| crystal | space group | method | Poisson ratio |
|---|---|---|---|
| PdNi₂FeN | P4/mmm, #123 | ML-r2SCAN | 0.334 |
| GaTaPd₂ | P4/mmm, #123 | ML-r2SCAN | 0.349 |
| GaY₄Te₃ | Cmmm, #65 | ML-r2SCAN+rVV10 | 0.254 |
| Rh₃Pd₆Ni | P3̄1m, #162 | ML-r2SCAN | 0.326 |
| IrW₅ | Cmmm, #65 | ML-r2SCAN | 0.294 |
| InCo₄Sc₃ | Im3̄m, #229 | ML-r2SCAN | 0.224 |
| Ti2VRh | P-1 | ML-r2SCAN | 0.318 |
| Nb₂PbTl₂O₇ | C2/m, #12 | ML-r2SCAN+rVV10 | 0.288 |